According to ML-r2SCAN+rVV10, amorphous La46Ge22Hf20Si12 oxide (remark: a learned potential made the glass) has a formation energy relative to the pure elements of -3.26 eV/atom.
At the ML-r2SCAN+rVV10 level, melt-quenched amorphous Ta0.59Si0.31Al0.1O2.25 (remark: a learned potential made the glass) shows a formation energy relative to the pure elements of -3.01 eV/atom.
According to ML-r2SCAN+rVV10, amorphous Al46Si34P12Li8 oxide (remark: a learned potential made the glass) has a formation energy relative to the pure elements of -2.97 eV/atom.
According to ML-r²SCAN, amorphous Zr43N31Ni26 (remark: a learned potential made the glass) has a formation energy relative to the pure elements of -1.06 eV/atom.
According to ML-r2SCAN+rVV10, melt-quenched amorphous Zn0.37Se0.32Te0.31 (remark: a learned potential made the glass) has a formation energy relative to the pure elements of -0.39 eV/atom.
According to ML-r2SCAN+rVV10, amorphous La87Si8B5 oxide (remark: a learned potential made the glass) has a formation energy relative to the pure elements of -3.61 eV/atom.
At the ML-r2SCAN+rVV10 level, melt-quenched amorphous P0.63Ba0.22Se0.15 (remark: a learned potential made the glass) shows a formation energy relative to the pure elements of -0.80 eV/atom.
According to ML-r2SCAN+rVV10, melt-quenched amorphous Si0.62B0.22Nb0.09Hf0.07O1.94 (remark: a learned potential made the glass) has a formation energy relative to the pure elements of -2.92 eV/atom.
According to ML-r2SCAN+rVV10, amorphous (SiO2)0.659(Y2O3)0.176(TiO2)0.165 (remark: a learned potential made the glass) has a formation energy relative to the pure elements of -3.29 eV/atom.
According to ML-r2SCAN+rVV10, melt-quenched amorphous Hf0.77Si0.18Al0.05Ox (remark: a learned potential made the glass) has a formation energy relative to the pure elements of -3.55 eV/atom.
At the ML-r2SCAN+rVV10 level, melt-quenched amorphous Zr0.65Ge0.3Y0.05O1.98 (remark: a learned potential made the glass) shows a formation energy relative to the pure elements of -3.09 eV/atom.
At the ML-r2SCAN+rVV10 level, melt-quenched amorphous B0.62Hf0.19Si0.19O1.69 (remark: a learned potential made the glass) shows a formation energy relative to the pure elements of -2.85 eV/atom.